Estimates from a network trained on simulations (not first-principles results):

ML-r2SCAN meta-GGA run on monoclinic NAlRu2Ga2 (C2/m, No. 12) finished: shear wave velocity = 3.50 km/s
ML-r²SCAN+rVV10 run on monoclinic Ta3Te5Mo2S10 (P2/m, No. 10) finished: shear wave velocity = 1.87 km/s
ML-r2SCAN meta-GGA run on hexagonal intermetallic Y3Ni2Ga4 (P-6, No. 174) finished: shear wave velocity = 2.78 km/s
ML-r2SCAN meta-GGA run on tetragonal Ni8Mn4Ti8Sr6N9 (I4/mmm, No. 139) finished: shear wave velocity = 3.44 km/s
ML-r2SCAN meta-GGA run on tetragonal HfTiGe4B2Ru6Rh (I-4m2, No. 119) finished: shear wave velocity = 3.25 km/s
ML-r2SCAN meta-GGA run on tetragonal intermetallic Rh2TiPt (I4/mmm, No. 139) finished: shear wave velocity = 3.14 km/s
ML-r2SCAN meta-GGA run on TiNiRuRh (Pmmm) finished: shear wave velocity = 3.37 km/s
ML-r2SCAN meta-GGA run on tetragonal intermetallic Sr3Ca12Sc (P4/mmm, No. 123) finished: shear wave velocity = 2.10 km/s